At the ML-r2SCAN level, Ce2CuGe3 in P-6m2 (remark: without LO-TO splitting) shows a highest zone-center phonon frequency of 246 cm⁻¹.

According to ML-HSE06+SOC, InAs0.5P0.5/AlAs on InP(110) (remark: this method failed a lab check) has a hole barrier from the first layer into the second of 0.3 eV.

According to ML-r2SCAN, Sc4Zr3MoN8 in R-3m, No. 166 has a plasma frequency of 3.7 eV.

According to ML-vdW-DF-cx, CaSb2C2 in R-3m, No. 166 has a predicted band gap of 0.0 eV.

At the ML-r2SCAN+rVV10 level, the Ca2Pt3O8(0001)/PtP2(110) interface, fit 4 (remark: this method failed a lab check) shows a work of separation of 1.0 J/m².

At the ML-rev-vdW-DF2 level, Y3CuGeS7 in P6_3, No. 173 shows a formation energy of -1.6 eV per atom.

At the ML-r2SCAN level, Pt2Ga3 on c-BN(001) shows an interface energy of 4.4 J/m².

According to ML-r2SCAN+rVV10, amorphous P30Ni45Te25 (remark: a learned potential made the glass) has a density of 5.9 g/cm³.

At the ML-r2SCAN level, Zr47Au34Al19 metallic glass (remark: a learned potential made the glass; the modulus is about 15% above a fully relaxed glass's) shows a Young's modulus of 93 GPa.

At the ML-r2SCAN level, SrDy2O4 in I-42d, No. 122 shows a static dielectric constant of 22.

According to ML-r2SCAN+rVV10, Li3AgBr4 in Pmn2_1, No. 31 has a formation energy of -1.4 eV per atom.

At the ML-r2SCAN level, Li7CrNi8 in Pbca, No. 61 shows a predicted band gap of 0.0 eV.

According to ML-r2SCAN, Sb3AsSe6 in R3m, No. 160 has a formation energy of -0.2 eV per atom.

At the ML-HSE06 level, BaGdLuO4 in C2, No. 5 shows an electronic permittivity of 3.8.

According to ML-r2SCAN+rVV10, amorphous 72.1La2O3·19.8ZrO2·8.1Al2O3 (remark: a learned potential made the glass) has a density of 6.0 g/cm³.

At the ML-r2SCAN+rVV10 level, RhSbSe in P2_13, No. 198 shows a bulk modulus of 129 GPa.

According to ML-r2SCAN, the (102) facet of FePd4Al3 in P4/mmm, No. 123 has a work function of 4.6 eV.

According to an ML model of a dielectric-dependent hybrid+SOC, La0.5Bi0.5Sc0.5In0.5O3/PbSnO3, pseudomorphic on SrTiO3(001) (remark: this method failed a lab check) has an electron barrier from the first layer into the second of -1.1 eV.

At the ML-r2SCAN level, BeSe in R3m (at 300 K) shows an isotopically pure lattice thermal conductivity of 135 W/(m K).

According to ML-r2SCAN, amorphous Se69Sr16Ti15 oxide (remark: a learned potential made the glass) has a predicted gap with tail states of 2.9 eV.

According to ML-HSE06, the (011) facet of InBi3O6 in P-1, No. 2 (from the bulk band edges) has an ionization potential of 5.8 eV.

According to ML-r2SCAN+rVV10 with HSE06 band edges, Fm-3m VN(100) on F-43m AlSb(100), fit 4 (remark: this method failed a lab check) has an electron barrier of 1.2 eV.

At the ML-r2SCAN level, largely disordered BiRu on a-ZrO2 (remark: a learned potential made the glass) shows a unrelaxed work of separation of 0.5 J/m².

According to ML-r2SCAN, the (11-22) facet of Ca4Zn6SnF24 in P312, No. 149 has an ionization potential of 8.0 eV.